Machine-learning estimates, not calculations

baddeleyite-type HfO2, complex of a Fe_Hf substitution and substitutional N on the O sublattice
functional: surrogate HSE06
neutral binding energy: 1.63 eV

2H-WSe2 (P63/mmc), Mn substituting for W immediately neighbouring Hf at a site normally held by W
functional: surrogate HSE06
binding energy (positive if they attract) (Hf_W(-1) + Mn_W(+1) → Hf_W–Mn_W(0)): 0.56 eV

cubic In2O3, single O interstitial immediately neighbouring P substituting for In
functional: surrogate HSE06
binding energy (positive if they attract) (P_In(+2) + O_i(0) → P_In–O_i(+2)): 0.93 eV

2H-MoS2 (P63/mmc), C interstitial paired with one Be atom in an interstitial position at nearest-neighbour distance
functional: ML-predicted HSE06
binding energy at E_F = the conduction band's bottom: 1.93 eV

HfZrO4 (Pc), Sr_Hf-Ti_Hf pair, an ordered alloy
functional: ML-HSE06
neutral-state association energy: 0.69 eV

silicon, Pd substituting for Si with one N atom in an interstitial position as its nearest neighbour
functional: ML-predicted HSE06
Fermi-level-dependent binding energy at the conduction band's bottom: 1.22 eV

monoclinic ZrO2 (P21/c), K at a site normally held by Zr as a nearest neighbour of the La_Zr substitutional defect
functional: surrogate HSE06
neutral complex dissociation energy: 0.96 eV

wurtzite ZnO (P63mc), Ca atom occupying a Zn site next to substitutional Si on the Zn sublattice
functional: ML-predicted HSE06
energy lowering upon pairing, Ca_Zn(0) + Si_Zn(+2) → Ca_Zn–Si_Zn(+2): 0.14 eV

rutile SnO2, Ba_Sn-V_Sn pair
functional: surrogate HSE06
binding energy (positive if they attract) (Fermi level at the valence band's top): 3.53 eV

alpha-SnO, interstitial cobalt atom neighboring an interstitial vanadium atom
functional: surrogate DFT-HSE06
pair binding energy (energy released on pairing) for (Co_i-vanadium_i)^{+3} formed from Co_i^{+1} + vanadium_i^{+2}: -0.2 eV

zinc-blende GaSb (F-43m), C on Ga's site next to interstitial H
functional: ML-estimated HSE06
binding energy for all-neutral constituents: 2.22 eV

zinc-blende SiGe, Mn on Ge's site next to interstitial Na, an ordered alloy
functional: ML-predicted HSE06
binding energy of the neutral pair: 1.01 eV

β-Ga2O3 (C2/m), Hf_Ga substitution next to a K atom at an interstitial site
functional: ML-predicted HSE06
binding energy when E_F lies at the conduction band's bottom: -0.34 eV

wurtzite GaN (P63mc), vanadium at an interstitial site neighboring nitrogen-site silicon
functional: surrogate HSE06 hybrid DFT
binding energy (isolated defects minus complex) for EF at midgap: 2.02 eV

zinc-blende InP (F-43m), Be on the In site paired with Cl on the P site
functional: surrogate HSE06
E_B (neutral): 1.9 eV

hafnon, HfSiO4, Ga replacing a Si atom next to substitutional Mn on the Si sublattice
functional: surrogate HSE06
binding energy of the -1 complex: 0.06 eV